an ML model of a learned potential predicts that amorphous Ge56Al33Sr11 oxide has a mass density ρm of 3.42 g/cm3.